# Output of a DFT surrogate for known or invented materials

| Compound | Theory | Remark | Result |
|---|---|---|---|
| In0.75Ga0.25As–In0.375Al0.625Sb heterointerface, strained to In0.54Al0.46As (001) | ML-HSE06 with spin–orbit coupling | this method failed a lab check | VBO (In0.75Ga0.25As relative to In0.375Al0.625Sb) -0.7 eV |
| In0.25Ga0.75Sb–InAs0.8125Sb0.1875 heterointerface, strained to GaSb (001) | ML-HSE06 with spin–orbit coupling | this method failed a lab check | VBO (In0.25Ga0.75Sb relative to InAs0.8125Sb0.1875) 0.5 eV |
| MgO–In0.25Ga0.75N heterointerface, strained to ZnO (10−10) | ML-HSE06 with spin–orbit coupling | this method failed a lab check | VBO (MgO relative to In0.25Ga0.75N) -1.0 eV |
| In0.5Ga0.5As0.9375Sb0.0625–Zn0.8125Mg0.1875Se0.8125Te0.1875 heterointerface, strained to InP (110) | ML-HSE06 with spin–orbit coupling | this method failed a lab check | VBO (In0.5Ga0.5As0.9375Sb0.0625 relative to Zn0.8125Mg0.1875Se0.8125Te0.1875) 0.9 eV |
| In0.375Al0.625As0.6875Sb0.3125–In0.3125Ga0.6875As0.9375P0.0625 heterointerface, strained to GaSb (110) | ML-HSE06 with spin–orbit coupling | this method failed a lab check | VBO (In0.375Al0.625As0.6875Sb0.3125 relative to In0.3125Ga0.6875As0.9375P0.0625) -0.1 eV |
| Ge0.9375Sn0.0625–Si0.9375Ge0.0625 heterointerface, strained to Si0.75Ge0.25 (001) | ML-HSE06 with spin–orbit coupling | this method failed a lab check | VBO (Ge0.9375Sn0.0625 relative to Si0.9375Ge0.0625) 1.0 eV |
| Si0.46875Ge0.53125–Si0.75Ge0.25 heterointerface, strained to AlAs (001) | ML-HSE06 with spin–orbit coupling | this method failed a lab check | VBO (Si0.46875Ge0.53125 relative to Si0.75Ge0.25) 0.2 eV |
| Si0.34375Ge0.65625–Si0.875Ge0.125 heterointerface, strained to Ge0.875Sn0.125 (001) | ML-HSE06 with spin–orbit coupling | this method failed a lab check | VBO (Si0.34375Ge0.65625 relative to Si0.875Ge0.125) 0.2 eV |
| GaAs0.6875Sb0.3125–GaAs0.9375Sb0.0625 heterointerface, strained to Al0.5625Ga0.4375As (001) | ML-HSE06 with spin–orbit coupling | this method failed a lab check | VBO (GaAs0.6875Sb0.3125 relative to GaAs0.9375Sb0.0625) 0.4 eV |
| Si0.46875Ge0.53125–Al0.875Ga0.125As0.75P0.25 heterointerface, strained to Ge (110) | ML-HSE06 with spin–orbit coupling | this method failed a lab check | VBO (Si0.46875Ge0.53125 relative to Al0.875Ga0.125As0.75P0.25) 0.9 eV |
| InP–In0.125Al0.875As heterointerface, strained to GaAs (001) | ML-HSE06 with spin–orbit coupling | this method failed a lab check | VBO (InP relative to In0.125Al0.875As) 0.1 eV |
| In0.125Al0.875As/InAs on ZnS0.9375Te0.0625(110) | ML-HSE06 with spin–orbit coupling | this method failed a lab check | VBO (In0.125Al0.875As relative to InAs) -0.8 eV |